{"formula": "amorphous Ta0.63Ge0.21Ti0.16Ox", "xc": "ML-r²SCAN", "remark": "a learned potential made the glass", "dielectric constant κ (static)": 16.2}
{"formula": "ScIr2B2", "sg": "Fddd, No. 70", "xc": "ML-r²SCAN", "remark": "without LO-TO splitting", "maximum zone-center phonon frequency (no LO-TO splitting) [cm-1]": 814}
{"formula": "amorphous In0.72Sn0.12Ga0.11Ge0.05Ox", "xc": "ML-r2SCAN+rVV10", "remark": "a learned potential made the glass", "gravimetric density [g cm⁻³]": 6.60}
{"formula": "amorphous AlO1.29N0.14 on InGaAs2", "xc": "ML-r2SCAN with hybrid band edges", "remark": "a learned potential made the glass; this method failed a lab check", "conduction-band offset ΔEc (insulator minus the semiconductor) [eV]": 2.88}